formula  space group  functional  Debye temperature of the mean phonon frequency [K]
Sc2Bi  I4/mmm  ML-r2SCAN  267
AgSn  Pnma  ML-r2SCAN  166
PrBi2O4I  P4/mmm  ML-r2SCAN  452
Zn3Ta2VO9  P-3m1  ML-r2SCAN+U  645
HfZr4Ag  P4/mmm  ML-r2SCAN  237
CrSnWO6  P42nm  ML-r2SCAN+U  768
Mg2RhMnAs2O2  P-4m2  ML-r2SCAN  471
Ba2CaSe3  P-3m1  ML-r2SCAN+rVV10  219
ZnAl2Cl8  C2/c  ML-r2SCAN+U+rVV10  396
Mg2BeSe3  Cc  ML-r2SCAN+rVV10  445
Th2Be2CdHgTe8  Imm2  ML-r2SCAN  261
Ca4LaSbO  I4mm  ML-r2SCAN  301
AlZrF6  P-1  ML-r2SCAN+U  585
PdNiGeO6  I4/m  ML-r2SCAN+U  806
Ti2Ni2SnBi  I-42d  ML-r2SCAN  329
NaBeVO4  I-4  ML-r2SCAN  846